trigonal ordered In0.5Ga0.5MoO4 [P-3m1] by ML-r2SCAN+U => d ln μ/d ln V of the magnetic moment μ 0.0
AlAs/In0.3125Al0.6875P interface, coherently strained to (001)-oriented InP by ML-HSE06 with spin–orbit coupling => predicted band gap Eg of In0.3125Al0.6875P 1.7 eV